Predictions of a model fitted to DFT for materials that may not exist:

Q: What does ML-DFT (r2SCAN) give for Pd₄AuS (space group C2/c)?
A: The estimated energy gap is 0.00 eV.

Task: estimate the ML-DFT (r2SCAN) result for KLiBeH₄ (space group P2₁/m).
Answer: estimated energy gap 5.23 eV

Task: estimate the ML-DFT (r2SCAN) result for Cs3SrAg2(SCN)7 (space group I-42m).
Answer: estimated energy gap 3.81 eV

Q: What does ML-DFT (r2SCAN) give for RaTiNbCuO₆ (space group Cmcm)?
A: The estimated energy gap is 1.05 eV.

Q: What does ML-DFT (r2SCAN) give for CsIr(SO4)2 (space group C2/m)?
A: The estimated energy gap is 2.27 eV.

Task: estimate the ML-DFT (r2SCAN) result for CuMgF₆ (space group P312).
Answer: estimated energy gap 0.12 eV

Task: estimate the ML-r2SCAN+rVV10 result for Fr₃Na₃Cd₁₄Br₂₄Cl₈ (space group C2/m).
Answer: estimated energy gap 2.03 eV

Task: estimate the ML-r2SCAN+rVV10 result for Rb₅Cu₅As₂P₃S₂₀ (space group C2/c).
Answer: estimated energy gap 0.61 eV

Q: What does ML-DFT (r2SCAN) give for MgTi2WN4 (space group P63/mmc)?
A: The estimated energy gap is 0.00 eV.

Task: estimate the ML-r2SCAN+rVV10 result for C₁₅H₁₆OsSORu (space group P1̄).
Answer: estimated energy gap 2.58 eV

Task: estimate the ML-r2SCAN+rVV10 result for CaYCuSe₂S (space group Cmcm).
Answer: estimated energy gap 1.31 eV

Task: estimate the ML-DFT (r2SCAN) result for Zr2AgGa3Al4 (space group P-4m2).
Answer: estimated energy gap 0.00 eV

Q: What does ML-DFT (r2SCAN) give for Ti₂CuAsP (space group P6₃/mmc)?
A: The estimated energy gap is 0.00 eV.

Task: estimate the ML-r2SCAN+rVV10 result for Cs₃PbBi₂ (space group Ibam).
Answer: estimated energy gap 0.00 eV

Task: estimate the ML-r2SCAN+rVV10 result for CuNiMnTe3 (space group P21/m).
Answer: estimated energy gap 0.00 eV

Q: What does ML-DFT (r2SCAN) give for Cs₄Rb₄Sr₃Mg₃F₂₀ (space group Pnma)?
A: The estimated energy gap is 7.09 eV.